| Crystal | Symmetry | Method | Work function φ [eV] |
|---|---|---|---|
| Co2AlB2(31-1) surface | C2/m, monoclinic | ML-r2SCAN meta-GGA | 4.91 |